Machine-learning estimates, not calculations

monoclinic ZrO2, hafnium in place of one zirconium atom next to substitutional rhenium on the zirconium sublattice by surrogate HSE06 => binding energy, neutral complex from neutral partners 0 eV